Estimates, from a fitted model

ML-estimated Debye temperature θ_D [kelvin]:
Al₁₄Rh₃ is 460
Ni₇B₃ is 500
Pr₂₆Ru₈Ga₉ is 180
La₀.₇Gd₀.₃ is 150
Cr₁.₈₅Al₀.₁₅GeC is 500
SrCu₂As₁.₅₈Sb₀.₄₂ is 230
Bi₂Co₂O₄Se₂Y is 240
Ga₀.₀₄₉Pr₀.₉₃₁Sb₀.₈₁Te₁.₂₁ is 220
SrZn₃Ru₄O₁₂ is 490
LaCe4V12 (Im-3) is 200
YCu₄Si is 370
BaSmTlTe3 is 150
GeBi is 160
YbGa₀.₂₆Al₀.₇₄Ge is 270
Ce0.75Sm0.25 is 140
YCo₂Ge₁.₈Au₀.₂ is 380
Ir0.58Au0.018Rh0.342Se2 is 230
BeSiP2 (I-42d) is 660
ErFe₂In is 270
CsPt₂Se₂ is 110
CMg₂N₄Sn is 440
Al₅Rh₄ is 470
TaSe₁.₆S₀.₄ is 200
AlSn is 270